Estimated by a model fitted to DFT

{"compound": "germanium", "system": "vacancy-mediated Co_Ge (V_Ge partner) in the 0 charge state", "method": "ML-HSE06", "diffusion barrier [eV]": 0.83}